Surrogate-model predictions

estimated HSE06 predicts that Ba on Zr's site next to Sr on Zr's site in monoclinic ZrO2 (P21/c) has a binding energy (positive if they attract) (Ba_Zr(-2) + Sr_Zr(-2) → Ba_Zr–Sr_Zr(-4)) of -0.33 eV.

ML-HSE06 predicts that a silver–germanium defect pair (Ag_Ga–Ge_Ga) in β-gallium sesquioxide (C2/m) has a binding energy (positive if they attract) (Ag_Ga(-1) + Ge_Ga(+1) → Ag_Ga–Ge_Ga(0)) of 0.59 eV.

estimated HSE06 gives a copper–lithium defect pair (Cu_i–Li_i) in low quartz (silicon(IV) oxide) a binding energy (positive if they attract) (Cu_i(+1) + Li_i(+1) → Cu_i–Li_i(+2)) of -0.99 eV.

estimated HSE06 predicts that a rhenium–zirconium defect pair (Re_Hf–Zr_Hf) in monoclinic hafnium(IV) oxide has a binding energy (positive if they attract) (between neutral defects) of -0.01 eV.

ML-estimated HSE06 gives a beryllium–bismuth defect pair (Be_C–Bi_C) in cubic diamond (carbon) a binding energy (positive if they attract) (between neutral defects) of 6.5 eV.

ML-estimated HSE06 predicts that a lithium–nickel defect pair (Li_Sn–Ni_i) in rutile tin(IV) oxide has a binding energy (positive if they attract) (Li_Sn(-1) + Ni_i(+2) → Li_Sn–Ni_i(+1)) of 3.82 eV.

estimated HSE06 predicts that a potassium–silicon defect pair (K_Ga–Si_Ga) in hexagonal gallium mononitride has a binding energy (positive if they attract) (between neutral defects) of 3.12 eV.

ML-HSE06 gives a beryllium–titanium defect pair (Be_Al–Ti_Al) in α-aluminum(III) oxide a binding energy (positive if they attract) (Fermi level at the valence band's top) of -0.43 eV.

ML-estimated HSE06 gives a molybdenum–beryllium defect pair (Mo_In–Be_i) in bixbyite diindium trioxide a binding energy (positive if they attract) (between neutral defects) of -0.29 eV.

ML-HSE06 predicts that a cadmium–antimony defect pair (Cd_Ga–Sb_Ga) in cubic gallium monophosphide has a binding energy (positive if they attract) (Cd_Ga(-1) + Sb_Ga(+2) → Cd_Ga–Sb_Ga(+1)) of 0.67 eV.

ML-predicted HSE06 gives Mg on Al's site next to Sn on Al's site in wurtzite AlN (P63mc) a binding energy (positive if they attract) (Mg_Al(-1) + Sn_Al(-1) → Mg_Al–Sn_Al(-2)) of -0.32 eV.

ML-estimated HSE06 predicts that N on Si's site next to Sn on Ge's site in zinc-blende SiGe (F-43m) (an ordered alloy) has a binding energy (positive if they attract) (N_Si(0) + Sn_Ge(0) → N_Si–Sn_Ge(0)) of 0.45 eV.

surrogate HSE06 predicts that a magnesium–magnesium defect pair (Mg_Y–Mg_Y) in cubic yttrium sesquioxide (Ia-3) has a binding energy (positive if they attract) (Mg_Y(0) + Mg_Y(+1) → Mg_Y–Mg_Y(+1)) of 1.13 eV.

ML-HSE06 gives a tellurium–cobalt defect pair (Te_Si–Co_i) in diamond cubic elemental silicon a binding energy (positive if they attract) (between neutral defects) of 0.45 eV.

ML-predicted HSE06 gives an arsenic–nitrogen defect pair (As_La–N_O) in hexagonal lanthanum sesquioxide (P-3m1) a binding energy (positive if they attract) (As_La(+2) + N_O(+5) → As_La–N_O(+7)) of 0.38 eV.

ML-HSE06 gives La on Hf's site next to Te on O's site in HfZrO4 (Pc) (an ordered alloy) a binding energy (positive if they attract) (La_Hf(+1) + Te_O(+6) → La_Hf–Te_O(+7)) of 1.5 eV.